Predictions of a model fitted to DFT for materials that may not exist (not first-principles results).

We ran ML-DFT-r2SCAN on Sc2Co4Ag5W (Pm-3m) and found that its formation enthalpy is 0.06 eV/atom.

We ran ML-DFT-r2SCAN on orthorhombic Mn3Sn3Pd2Pt4 (Pmmn, no. 59) and found that its formation enthalpy is -0.53 eV/atom.